Surrogate-model predictions

At the estimated r²SCAN+rVV10 level, tetragonal AgLaOS (102) grown on tetragonal LaOF (001) shows a work of interfacial separation of 1.1 J m⁻².

At the estimated r²SCAN+rVV10 level, cubic Ir (110) grown on trigonal Co2AlSi2 (0001) shows a work of interfacial separation of 5 J m⁻².

At the estimated r²SCAN+rVV10 level, TiSi2 (001) (Fddd) grown on rhombohedral BaGeF6 (11-20) (remark: this method failed a lab check: work of separation) shows a work of interfacial separation of 0.7 J m⁻².

At the estimated r²SCAN+rVV10 level, orthorhombic HfSi (001) grown on monoclinic TaSe3 (10-1) shows a work of interfacial separation of 0.9 J m⁻².

According to estimated r²SCAN+rVV10, orthorhombic Pd3B (110) grown on δ-Ni2Si (001) has a work of interfacial separation of 3.5 J m⁻².

According to estimated r²SCAN+rVV10, hexagonal Zr5Ge3 (10-10) grown on hexagonal La (0001) has a work of interfacial separation of 2.5 J m⁻².

At the estimated r²SCAN+rVV10 level, layered antiperovskite Na4OI2 (001) grown on orthorhombic As2SO6 (001) shows a work of interfacial separation of 0.3 J m⁻².

According to estimated r²SCAN+rVV10, ilmenite-type ZnTiO3 (10−14) with a Rh (001) overlayer (remark: this method failed a lab check: a work of adhesion's change between two substrates) has a work of separation (WoS) of 1.6 J m⁻².

According to estimated r²SCAN+rVV10, trigonal BaZnO2 (10-12) grown on cubic CdSe (100) has a work of interfacial separation of 1.6 J m⁻².

At the estimated r²SCAN+rVV10 level, fcc Pt (111) grown on cubic ZrB12 (111) shows a work of interfacial separation of 4.9 J m⁻².

According to estimated r²SCAN+rVV10, P63/mcm Ta5N6(10-10) on C2/c GdNbO4(110) (remark: this method failed a lab check: work of separation) has a work of interfacial separation of 2.1 J m⁻².

At the estimated r²SCAN+rVV10 level, α-GaGeTe (0001) grown on tetragonal CuInSe2 (110) shows a work of interfacial separation of 0.2 J m⁻².

At the estimated r²SCAN+rVV10 level, CsCl-type HoHg (100) grown on spinel ZnCr2O4 (100) (remark: this method failed a lab check: work of separation) shows a work of interfacial separation of 3.9 J m⁻².

According to estimated r²SCAN+rVV10, P-3m1 HfS2(0001) on Pnnm PtO2(110) has a work of interfacial separation of 0.4 J m⁻².

At the estimated r²SCAN+rVV10 level, Pm-3m LaPd3(110) on I41md NbP(101) shows a work of interfacial separation of 3.3 J m⁻².

According to estimated r²SCAN+rVV10, tetragonal TiAl3 (101) grown on cubic Mo3Ga (110) has a work of interfacial separation of 4.7 J m⁻².

According to estimated r²SCAN+rVV10, orthorhombic LaRh (111) grown on cubic YPd3 (100) has a work of interfacial separation of 3 J m⁻².

At the estimated r²SCAN+rVV10 level, cubic YZn (100) grown on bcc Cs (100) shows a work of interfacial separation of 0.7 J m⁻².

According to estimated r²SCAN+rVV10, tetragonal FePd (001) grown on orthorhombic BaTiO3 (100) (remark: this method failed a lab check: work of separation) has a work of interfacial separation of 2.7 J m⁻².

At the estimated r²SCAN+rVV10 level, hexagonal Be (10-11) grown on PbFCl-type NdOCl (001) (remark: this method failed a lab check: work of separation) shows a work of interfacial separation of 0.3 J m⁻².

At the estimated r²SCAN+rVV10 level, TiSi2 (010) (Cmcm) grown on orthorhombic Ca3VN3 (100) (remark: this method failed a lab check: work of separation) shows a work of interfacial separation of 1.7 J m⁻².

At the estimated r²SCAN+rVV10 level, hexagonal NbSi2 (0001) grown on B27-TiB (210) shows a work of interfacial separation of 4.5 J m⁻².

At the estimated r²SCAN+rVV10 level, cubic V3Si (100) grown on rhombohedral Bi (01-12) shows a work of interfacial separation of 2.3 J m⁻².

At the estimated r²SCAN+rVV10 level, C2/m TaSb2(10-1) on R-3 BiI3(0001) (remark: this method failed a lab check: work of separation) shows a work of interfacial separation of 0.2 J m⁻².